Estimates, from a fitted model

Columns: ML-estimated formation enthalpy [eV per atom]; ML-estimated modulus of rigidity [gigapascals]
Ba$_{0.04}$Sr$_{0.96}$NiO$_2$ is -2.12 47.2
Hf$_3$Te is -0.53 46.8
CsClO$_2$F$_2$ is -1.13 5.1
LiBrO$_3$ is -0.74 19.4
Ta$_2$Bi$_4$O$_{11}$ is -2.02 51
YbAl$_{13}$ is -0.13 38.6
K$_2$SbBrF$_6$ is -2.52 8.0
PdGd$_8$Sb$_4$S$_{19}$ is -1.56 28.2
C$_3$ClF$_2$ is -0.60 4.73
PtPd$_2$Si (#225) is -0.63 60
Mg6P5 is -0.74 34.7
AgNdF4 is -3.25 27.1
MgO2 is -2.08 93
V$_2$Al$_5$ is -0.26 95
Zr$_{0.8742}$Sn$_{0.0558}$Se$_2$ (#164) is -1.43 22.6
CaBa$_2$SeO$_6$ is -2.52 71
Ti6In6CoO22 is -2.57 76
CsGe$_2$H$_9$ is 0.01 5.2
ZnLi$_2$F$_4$ is -2.98 28.4
Mg$_{0.58}$Cr$_{2.42}$O$_4$ is -2.50 85
PdCaSi$_3$ (#65) is -0.53 41.7
AlTi$_2$Cs$_5$Cl$_{16}$ is -2.10 6.7
Pd$_{0.85}$Ni$_{0.15}$F$_4$ is -1.36 18.5
Ca3CdH4Cl8O26 is -0.77 13.2